Estimates, from a fitted model

# ML-estimated elastic constant C44 [gigapascals]; ML-estimated mean atomic volume [Å³]; ML-estimated enthalpy of formation from the elements [eV/atom]
CoCrMn is 110 12.1 -0.07
titanium(IV) sulphate (Ti(SO4)2) is 38.3 12.1 -1.90
Cs2NiO4Os is 14.9 19.8 -1.43
CrTaCo is 94 13.5 -0.15
Sb3Ta5 is 46.6 19.8 -0.23
K3LaBr6 is 6.3 37 -2.14
Mn0.392Co0.588Mg0.01Ca0.01CO3 is 43.5 9.9 -1.64
SrHBr0.2Cl0.8 is 26.5 20 -1.78